Estimated by a model fitted to DFT

Formula & Symmetry & Case & Functional & Remark & Result \\
\hline
monoclinic HfO2 & - & complex of P substituting for Hf and a Sn atom occupying a Hf site & estimated HSE06 & shallow levels aren't counted & -1/-3 charge-state transition energy above the VBM 4.55 eV \\
diamond cubic Si & Fd-3m & nearest-neighbour configuration of one As atom in place of a host Si atom and Fe occupying one Si site & ML-predicted HSE06 & - & binding energy with the Fermi level at mid-gap 0.33 eV \\
CaF2 & Fm-3m & Y_Ca-Zr_Ca complex & ML-predicted HSE06 & - & binding energy associated with Y_Ca(+1) + Zr_Ca(+1) → Y_Ca–Zr_Ca(+2) -0.17 eV \\
GeO2 & P42/mnm & Sr hopping via vacancies, rutile, on Ge's site, paired with a vacancy of Ge, charge -6 & estimated r2SCAN & - & hopping barrier for long-range diffusion 2.65 eV \\